| Formula | Theory | Remark | Work of separation [J/m²] |
|---|---|---|---|
| CuAu (101) on a fluorite-structured PbF2 (110) substrate | ML-r2SCAN+rVV10 | this method failed a lab check | 0.52 |